Estimates, from a fitted model

For each compound: ML-estimated energy gap [eV]; ML-estimated thermal conductivity κ [W/(m K)]; ML-estimated formation enthalpy [eV per atom]
rhombohedral CsErGe₂S₆ (R-3m), 2.84 0.9 -1.2
MnIn₂PbSe₅, 1.38 0.8 -0.63
Rb₂CdPbS₄, 2.23 1.0 -0.9
Sr0.03Y0.68Lu0.32CuO2, 3.61 4.4 -2.6
Co₀.₀₇Mn₀.₉₃Ga₂Se₄, 2.48 2.7 -0.77
BaH₄O₃, 5.95 2.0 -1.6
Ge0.5Ca0.5Se, 1.37 1.5 -1.2
V₂RuPdAs₂, 0.11 3.1 -0.47
BS₂N₂Cl, 3.03 3.5 -0.07
Na₃BiSe₄, 1.44 0.72 -0.8
Mn₀.₆₅Zn₀.₃₅SiN₂, 3.69 8 -1.0
BiOBr₀.₁₃F₀.₈₇, 3.42 0.9 -1.8
Mg₀.₈₈Cu₀.₁₂Ti₂O₅, 2.37 4.6 -3.2
CaSe₀.₂S₀.₈, 4.21 9 -2.4
HoCo₀.₀₀₉₂Ni₀.₉₁₀₈Sb, 0.15 2.9 -1.0
Nd₃GaCuSe₇, 1.82 0.8 -1.6